A machine-learned model estimated all of the following values to approximate the stated functional; they are not calculations or measurements. Some random noise has been added.

Question: For the La/Si(100) interface with one Ge atom in place of a host Si atom (remark: an idealized interface), what is the segregation energy (dopant energy at the best interface site minus that inside the semiconductor) in ML-r²SCAN? Answer: -0.1 eV.
In this work, the interfacial dopant segregation energy for the vanadium interstitial at the interface between NbB2 and Si(110) (remark: an idealized interface) at the ML-r²SCAN level is -1.6 eV.
Here the minimum segregation energy (interface minus semiconductor interior, at the most favourable site) for W at an interstitial site at the buried interface of YTe (relaxed from COD 9008769)-covered Si(111) (remark: an idealized interface) is given by ML-r²SCAN as -1.27 eV.
ML-r²SCAN+rVV10 puts the relaxed work of separation for the Os(0001)/MoN(10-10) (δ-MoN type) boundary decorated with 0.20 ML of Mg (remark: this method has passed no lab check, and failed one on pairs that react) at 1.5 J/m².
[ML-r²SCAN+rVV10] The work of adhesion (energy per area to part the interface into relaxed surfaces, leaving the impurity where the energy is lower) for Fe(110) on TiN(001) (rock salt type) with O at 13.1 atoms per nm² trapped beneath the film (remark: this method has passed no lab check, and failed one on pairs that react) is about 2.0 J/m².
The ML-r²SCAN result for the segregation energy (dopant energy at the best interface site minus that inside the semiconductor) of substitutional In sitting between the Sn (white tin) film and the Si(110) surface (remark: an idealized interface) is about -0.93 eV.
The ML-r²SCAN functional places the dopant segregation energy for S occupying one Ge site at the buried interface of Pt3Si-covered Ge(111) (remark: an idealized interface) at -2.3 eV.
What does ML-HSE give for the association energy (neutral defects, energy released on pairing) of interstitial Cr next to interstitial N in diamond-cubic Ge (Fd-3m)? 2.37 eV.
For a single C atom replacing Si sitting between the Ca (fcc) film and the Si(110) surface (remark: an idealized interface), ML-r²SCAN gives the segregation energy as -1.3 eV.
As for substitutional platinum on the calcium site neighboring substitutional carbon on the fluorine site (PtCa–CF) in CaF$_2$ (Fm$\bar{3}$m), the association energy (positive if bound) for neutral pair from neutral constituents with ML-HSE comes out at about 8.0 eV.
The table lists the ML-r²SCAN+rVV10 relaxed separation work (lower of the values for leaving the impurity on the film or on the substrate) for Ni(111) deposited over Zr at a dose of 1.4e15 cm^-2 on HfO2(001) (baddeleyite structure) (remark: this method failed a lab check: a work of adhesion's change between two substrates) as about 2.45 J/m².
With exchange and correlation described by ML-r²SCAN, the segregation energy per atom (most stable interface position minus a position inside the semiconductor) for ZrGe2 on SiGe(110) with Be occupying one Si site at the interface (remark: an idealized interface) is -0.5 eV.
